Every entry in this file is a machine-learned estimate of what the listed functional would return, not a calculated or measured result. Some random noise has been added.

With ML-r2SCAN, the film-substrate work of separation (including relaxation, with the impurity remaining on the surface where it is more stable) for an overlayer of Nb(110) on Ta-terminated Ta2B(001) with 0.11 ML of B at the buried interface (remark: not checked against measurements) is 4.8 J m⁻².
Next is an interface holding an amount of Mg equivalent to 1.70 ML between Na(110) and Si-terminated CoSi(111) (remark: not checked against measurements), where ML-r2SCAN puts the relaxed work of separation at about 0.6 J m⁻².
Going by ML-r2SCAN, the relaxed separation work (lower of the values for leaving the impurity on the film or on the substrate) for the Ag(001)/ZnO(10-10) boundary decorated with 7.0 atoms/nm² of Mg (remark: not checked against measurements) should be about 1.9 J m⁻².
Property: sequential binding energy (energy with which the preformed neutral cluster holds one further neutral interstitial); system: the Be2V complex in diamond-cubic Ge after capturing a single Li interstitial; ML-HSE06 value: 1.8 eV.
The segregation energy (best interface site versus semiconductor bulk, negative values favour pile-up) that ML-r2SCAN assigns to the Te-on-Si substitution at the alpha-FeSi2/SiGe(100) interface (remark: an idealized interface) is -1.7 eV.
The ML-r2SCAN number for the work of separation of an overlayer of Au(111) on B-terminated NbB2(0001) with 12.0 atoms of C per square nanometre at the buried interface (remark: not checked against measurements) is 0.1 J m⁻².
When a Ta interstitial complexed with a vanadium interstitial in zinc-blende Si0.5Ge0.5 (long-range-ordered alloy) is treated with ML-HSE06, the complex binding energy (positive = bound) for neutral pair from neutral constituents is 1.2 eV.
With exchange and correlation described by ML-HSE06, the trapping energy (energy released when the neutral cluster binds one more neutral interstitial) for the Pd_i defect attached to a complex of one vacancy and one Sb on adjoining lattice sites in diamond-cubic Ge (Fd-3m) is about 3.35 eV.
The value we adopt for the ML-r2SCAN best-site segregation energy of the ScNi2Ga/Si(111) interface with one H atom in an interstitial position (remark: an idealized interface) is -1.90 eV.
For interstitial vanadium next to interstitial W in diamond-cubic Ge (Fd-3m), the ML-HSE06 binding energy E_b (neutral pair from neutral constituents, > 0 is attractive) is 1.2 eV.
